Machine-learning estimates, not calculations

## diamond cubic Si (Fd-3m), vanadium (V, which isn't a vacancy) on Si's site next to interstitial Cl
ML-estimated DFT-HSE06 results
binding energy of the complex (positive = bound) for neutral defects: 1.52 eV

## SiC, Ta interstitial carrying total charge +3, 4H
surrogate r2SCAN results
migration enthalpy: 2.15 eV